Values estimated by a neural network for materials that may not exist.

Compound & Space group & System & Theory & Remark & Result \\
\hline
SnCa$_3$F$_2$ & Cmcm & - & ML-HSE06 & - & optical dielectric constant 8.6 \\
melt-quenched amorphous Bi–Ta–O (18.2 at.% Bi, 15.5 at.% Ta and 66.2 at.% O) & - & - & ML-r2SCAN+rVV10 & a learned potential made the glass & density ρ 8.38 g/cm^3 \\
melt-quenched amorphous Si–Al–Y–B–O (19.8 at.% Si, 8.6 at.% Al, 5.4 at.% Y, 2.2 at.% B and 64 at.% O) & - & - & ML-r2SCAN with HSE06's shift & a learned potential made the glass; this method failed a lab check & predicted band gap energy by the Tauc method 6.61 eV \\
Zn$_2$Rb$_2$Si$_8$O$_{19}$ & C2 & - & ML-r²SCAN & - & B$_0$ 46.4 GPa \\
Fm-3m NaCl(100) on Fd-3m MgGa2O4(100) & - & - & ML-r2SCAN+rVV10 with HSE06 band edges & - & band offset VBM(NaCl) − VBM(MgGa$_2$O$_4$) 0.01 eV \\
SnReZr$_2$ & Fm$\bar{3}$m & (110) surface plane & ML-r²SCAN & - & workfunction 4.08 eV \\
IrCu$_2$Ta$_3$O$_{12}$ & P4$_2$2$_1$2 & - & ML-r2SCAN+U and HSE06 & - & static dielectric constant ε$_0$ 49.1 \\
RuLa3In10 & Pmmm & - & ML-r2SCAN+rVV10 & - & shear modulus 37.5 GPa \\
Al$_6$Cd$_5$O$_{14}$ & C2/m & - & ML-HSE06 & - & predicted electronic band gap 3.32 eV \\
In$_2$Mn$_3$Cl$_8$ & R$\bar{3}$m & - & ML-r2SCAN+U+rVV10 & - & electron effective mass m* 1.97 m_0 \\
YPt$_3$/6H-SiC(000$\bar{1}$) contact & - & - & ML-r2SCAN with HSE06 band edges & this method failed a lab check & Schottky barrier to the conduction band 0.96 eV \\
K4Mg2TiNiAs4 & P1 & - & ML-r²SCAN & - & formation energy -0.70 eV/atom \\
SnInZnS$_4$ & Imm2 & - & ML-r²SCAN & - & shear modulus 25.5 GPa \\
K2Hf2Mg3Ag8Sn3S18 & I-4 & - & ML-r²SCAN & - & shear modulus 11.7 GPa \\
Rh & Fm-3m & dilute Mo solute & ML-r²SCAN & - & solution enthalpy referenced to the pure solute element -1.04 eV \\
Sc$_3$Ti$_4$ & I4/mmm & (110) surface plane & ML-r²SCAN & - & surface formation energy 1.47 J m-2 \\
crystalline IrMo on amorphous ZrO2 with 7 O/nm² between them & - & - & ML-r²SCAN & a learned potential made the glass & unrelaxed W$_{ad}$ 2.79 J m-2 \\
crystalline HfMoC$_2$ in contact with a-Al$_2$O$_3$ & - & - & ML-r²SCAN & a learned potential made the glass; this method failed a lab check & effective gate work function φ$_m$,eff 3.92 eV \\
Tl$_2$CdO$_4$ & C2/m & - & ML-r2SCAN and r2SCAN+rVV10 & - & static dielectric constant ε$_0$ 17.6 \\
Ba2ThHfO6 & P1 & - & ML-r²SCAN & - & predicted electronic band gap 4.54 eV \\
orthorhombic MoO$_3$(100) grown on orthorhombic Rb$_2$PtS$_2$(001) & - & - & ML-r2SCAN+rVV10 with HSE06 band edges & - & band offset VBM(MoO$_3$) − VBM(Rb$_2$PtS$_2$) -2.39 eV \\
Cu3Au(111) on Sr-ended SrHfO3(010) (orthorhombic perovskite structure) & - & - & ML-r2SCAN+rVV10 with HSE06 band edges & - & Schottky barrier to the conduction band 2.83 eV \\
melt-quenched amorphous B–In–Al–La–O (15.6 at.% B, 12.4 at.% In, 8.8 at.% Al, 3.2 at.% La and 60 at.% O) & - & - & ML-r2SCAN+rVV10 & a learned potential made the glass & ΔE$_{form}$ -2.58 eV/atom \\
rhombohedral Bi$_4$Te$_3$(10$\bar{1}$4) on cubic GaAs(111)B & - & - & ML-r2SCAN+rVV10 & this method failed a lab check & work of separation (WoS) 0.78 J m-2 \\